Surrogate-model predictions

Compound & Theory & Remark & Work of separation W$_{sep}$ [J/m²] \\
\hline
hexagonal CdS (10-10) with a rhombohedral PdCoO$_2$ (01-12) overlayer & estimated r²SCAN+rVV10 & this method failed a lab check: work of separation & 0.79 \\
chalcopyrite CaGeN$_2$ (110) with a cubic Fe (110) overlayer & estimated r²SCAN+rVV10 & this method failed a lab check: work of separation & 2.53 \\
P6/mmm LaZn5(0001) on P42/mnm MgH2(101) & estimated r²SCAN+rVV10 & this method failed a lab check: work of separation & 1.17 \\
zinc-blende BeTe (100) with a hexagonal MoC (10-10) overlayer & estimated r²SCAN+rVV10 & this method failed a lab check: work of separation & 1.53 \\